Estimated by a model fitted to DFT

| crystal | theory | remark | result |
|---|---|---|---|
| tetragonal FePt(100)/hexagonal WC(112̄0) | surrogate r²SCAN+rVV10 | - | work per unit area to separate the interface into two free surfaces 4.58 J m-2 |
| Fm-3m Ag(110) on R-3m CuCrO2(1-102) | surrogate r²SCAN+rVV10 | this method failed a lab check: work of separation | work per unit area to separate the interface into two free surfaces 1.17 J m-2 |
| rhombohedral Y₂C(0001)/tetragonal Ti₂N(110) | surrogate r²SCAN+rVV10 | - | work per unit area to separate the interface into two free surfaces 2.24 J m-2 |
| Fd-3m LaNi2(110) on Pnnm CaCl2(110) | surrogate r²SCAN+rVV10 | this method failed a lab check: work of separation | work per unit area to separate the interface into two free surfaces 0.64 J m-2 |
| cubic TiRu(111)/trigonal Ag₂BaS₂(0001) | surrogate r²SCAN+rVV10 | this method failed a lab check: work of separation | work per unit area to separate the interface into two free surfaces 2.65 J m-2 |
| cubic Ir(111)/rhombohedral NaYS₂(0001) | surrogate r²SCAN+rVV10 | this method failed a lab check: work of separation | work per unit area to separate the interface into two free surfaces 0.63 J m-2 |
| I4/mcm W5Si3(101) on I4/mcm Mo2B(211) | surrogate r²SCAN+rVV10 | - | work per unit area to separate the interface into two free surfaces 4.85 J m-2 |
| hexagonal NbAu₂(101̄0)/orthorhombic PtSi(101) | surrogate r²SCAN+rVV10 | - | work per unit area to separate the interface into two free surfaces 3.75 J m-2 |
| α-Ti₃AlC₂(0001)/cubic HfB₁₂(111) | surrogate r²SCAN+rVV10 | - | work per unit area to separate the interface into two free surfaces 8.4 J m-2 |
| L12 ScRh₃(110)/orthorhombic YGe₃(021) | surrogate r²SCAN+rVV10 | - | work per unit area to separate the interface into two free surfaces 3.99 J m-2 |
| Fm-3m NdSb(100) on Pm-3m ThTe(111) | surrogate r²SCAN+rVV10 | - | work per unit area to separate the interface into two free surfaces 1.27 J m-2 |
| cubic Pd₃Sn(111)/α-BiTaO₄(010) | surrogate r²SCAN+rVV10 | this method failed a lab check: work of separation | work per unit area to separate the interface into two free surfaces 0.76 J m-2 |
| P63/mmc Ti(10-10) on I4/mmm Sr4As2O(001) | surrogate r²SCAN+rVV10 | this method failed a lab check: work of separation | work per unit area to separate the interface into two free surfaces 1.84 J m-2 |
| cubic YPt₃(100)/orthorhombic SrNbO₃(010) | surrogate r²SCAN+rVV10 | - | work per unit area to separate the interface into two free surfaces 3.12 J m-2 |
| anti-ThCr2Si2-type Gd₂BiO₂(001)/cubic ZrRh₃(111) | surrogate r²SCAN+rVV10 | - | work per unit area to separate the interface into two free surfaces 3.13 J m-2 |
| Ca(111)/rhenium diboride-structured ReB₂(112̄0) interface | surrogate r²SCAN+rVV10 | this method has passed no lab check, and failed one on pairs that react | reversible work per unit area to separate the interface into two free surfaces 2.98 J m-2 |